At the ML-r2SCAN+rVV10 level, tin gallium aluminum zinc oxide glass (Sn0.59Ga0.25Al0.09Zn0.07O1.76) (remark: a learned potential made the glass) shows a mass density ρm of 6.1 g/cm³.
According to ML-r2SCAN+rVV10, amorphous Ge14Sb10Te55Se21 (remark: a learned potential made the glass) has a mass density ρm of 5.3 g/cm³.
At the ML-r2SCAN+rVV10 level, silicon niobium boron oxide glass (Si0.59Nb0.3B0.11O2.095) (remark: a learned potential made the glass) shows a mass density ρm of 2.8 g/cm³.
According to ML-r2SCAN+rVV10, titanium barium silicon germanium oxide glass (Ti0.38Ba0.29Si0.17Ge0.16O1.71) (remark: a learned potential made the glass) has a mass density ρm of 4.2 g/cm³.
According to ML-r2SCAN+rVV10, titanium lanthanum niobium oxide glass (Ti0.72La0.18Nb0.1O1.96) (remark: a learned potential made the glass) has a mass density ρm of 4.6 g/cm³.
According to ML-r2SCAN+rVV10, amorphous Nb68Ni32 oxide (remark: a learned potential made the glass) has a mass density ρm of 4.6 g/cm³.
At the ML-r2SCAN+rVV10 level, silicon zinc aluminum oxide glass (Si0.5Zn0.29Al0.21O1.605) (remark: a learned potential made the glass) shows a mass density ρm of 3.1 g/cm³.
At the ML-r2SCAN+rVV10 level, amorphous Sr36Al28Hf25Zr11 oxynitride with 22% N (remark: a learned potential made the glass) shows a mass density ρm of 5.5 g/cm³.
According to ML-r2SCAN+rVV10, amorphous Si75Al25 oxynitride with 63% N (remark: a learned potential made the glass) has a mass density ρm of 2.9 g/cm³.
At the ML-r2SCAN+rVV10 level, amorphous Nb68Y30Zr2 oxide (remark: a learned potential made the glass) shows a mass density ρm of 4.8 g/cm³.
According to ML-r2SCAN+rVV10, zinc germanium indium gallium oxide glass (Zn0.33Ge0.32In0.27Ga0.08O1.495) (remark: a learned potential made the glass) has a mass density ρm of 5.5 g/cm³.
At the ML-r2SCAN+rVV10 level, silicon aluminum yttrium oxide glass (Si0.6Al0.34Y0.06O1.8) (remark: a learned potential made the glass) shows a mass density ρm of 2.6 g/cm³.
At the ML-r2SCAN+rVV10 level, sodium boron silicon oxide glass (Na0.47B0.27Si0.26O1.16) (remark: a learned potential made the glass) shows a mass density ρm of 2.3 g/cm³.
At the ML-DFT-r2SCAN level, non-crystalline Ni-Ir-Co (32 at.% Ir and 25 at.% Co, balance Ni) (remark: a learned potential made the glass) shows a mass density ρm of 13.6 g/cm³.
At the ML-r2SCAN+rVV10 level, Hf-Nb-Mg-O glass (cation ratio Hf:Nb:Mg = 86:8:6) (remark: a learned potential made the glass) shows a mass density ρm of 8.9 g/cm³.
According to ML-r2SCAN+rVV10, amorphous P49Te43Se8 (remark: a learned potential made the glass) has a mass density ρm of 4.5 g/cm³.